A fitted model's guesses for materials that may not exist

[ML-r²SCAN+rVV10] Na2Mn12Se2S13 [P1], (001) surface: surface energy per unit area = 0.39 J m-2
[ML-r2SCAN] Ta20W4SbSe3 [P4mm]: formation energy from the elements = -0.21 eV per atom
[ML-r2SCAN] MgPt2Bi2 [P4/nmm]: modulus of rigidity = 16.2 GPa
[ML-DD-r²SCANH with spin-orbit coupling] ordered Sn0.2Ge0.8Se [Pnma]: estimated energy gap = 1.27 eV
[ML-HSE06] ZnP [Pbca], C on the P site (C(P)) (remark: further charges may be stable): (0/-) acceptor level above the valence band = 0.02 eV
[ML-r2SCAN] Ca2Rh3Si5 [Ibam], neutral Si monovacancy (V(Si)), Si-rich: defect formation energy = 1.74 eV
[ML-r2SCAN] C13H15N3O3 [Cc], H–N antisite pair, charge: 0: ΔE for site exchange of a nearby atom pair = 0.68 eV
[ML-r²SCAN+U, with HSE06's ε∞] Bi2WO7 [P2]: static dielectric constant ε0 = 29.5
[ML-r2SCAN] RbVTe2 [P63/mmc]: incompressibility = 33.9 GPa
[ML-r²SCAN+U] Na2FeMoO4 [I-4m2]: estimated energy gap = 1.30 eV
[ML-r²SCAN+D3] a-Ga11Ge5Se84 (at.%) (remark: a learned potential made the glass): form. energy = -0.12 eV per atom
[ML-r²SCAN+rVV10] GaAs(110) (F-43m)/In2Se3(10-10) (P61) interface (remark: this method failed a lab check): interfacial work of separation = 0.65 J m-2
[ML-r2SCAN] NbIr3 contact on ZnTe(110): areal energy density of the interface = 1.53 J m-2
[ML-r2SCAN] BaYSn2 [Cmcm], (021) surface plane: workfunction = 2.60 eV
[ML-r2SCAN] amorphous SiO2/HfO2 stack with an oxide layer whose cations are 75% lutetium and 25% boron (remark: a learned potential made the glass; this method failed a lab check; the HfO2 is largely crystalline): change in threshold voltage = -0.204 V
[ML-r²SCAN+rVV10] FrCr2O6I [C2], (001) surface plane: ionization energy = 6.21 eV